# Neural-network predictions for possibly hypothetical materials (not calculations)

1. Pnnm InS(101) on Pnnm InS(010): ML-r2SCAN+rVV10 with HSE06 band edges valence band offset of the film with respect to the substrate 0.09 eV
2. ZnSnAs2(101) (I-42d) on top of ZrO2(101) (P42/nmc): ML-r2SCAN+rVV10 with HSE06 band edges valence band offset of ZnSnAs2 with respect to ZrO2 3.71 eV
3. CaS(100) (Fm-3m) on top of Te2O5(001) (P21): ML-r2SCAN+rVV10 with HSE06 band edges valence band offset of CaS with respect to Te2O5 2.23 eV
4. BaGeO3(001) (P212121) on top of Y6WO12(10-11) (R-3), coincidence cell 2: ML-r2SCAN+rVV10 with HSE06 band edges valence band offset of BaGeO3 with respect to Y6WO12 -0.64 eV